At the ML-hybrid DFT (HSE06) level, trigonal Ta4Ti3Ba8O24 (space group P3m1) shows an estimated bandgap energy of 4.01 eV.

At the ML model of an optimally tuned hybrid with spin-orbit coupling level, monoclinic YNd3O6 (space group Cm) (remark: 4f levels left out) shows an estimated bandgap energy of 5.91 eV.

At the ML-HSE06+D3 level, Ca3Hf2Si2GeO13 (space group P-1) shows an estimated bandgap energy of 6.48 eV.

According to ML-HSE06+D3, Cs4Be3As2S2 (space group C2/m) has an estimated bandgap energy of 2.37 eV.

At the ML-hybrid DFT (HSE06) level, BaEuCo2O2Se2 (space group P3m1) shows an estimated bandgap energy of 1.33 eV.

At the ML-hybrid DFT (HSE06) level, triclinic Sn3Zr3Hf5TeO24 (space group P-1) shows an estimated bandgap energy of 3.62 eV.

According to ML-hybrid DFT (HSE06), cubic Co16Zn7CdO32 (space group P-43m) has an estimated bandgap energy of 3.64 eV.

At the ML-hybrid DFT (HSE06) level, Te9Mo2P6Se5 (space group Fmmm) shows an estimated bandgap energy of 0.59 eV.

According to ML-evGW0, trigonal ordered Mg0.2Zn0.8S (space group P3m1) has an estimated bandgap energy of 4.08 eV.

According to ML-hybrid DFT (HSE06), rhombohedral Sc4Au3CuO8 (space group R-3m) has an estimated bandgap energy of 2.95 eV.

At the ML-DD-RSH-CAM with spin-orbit coupling level, monoclinic Ni8Ru7Fe8SbO32 (space group C2/m) shows an estimated bandgap energy of 1.86 eV.

At the ML-hybrid DFT (HSE06) level, tetragonal Sn2Cu12Ga4Zn9 (space group P4/mmm) shows an estimated bandgap energy of 0.00 eV.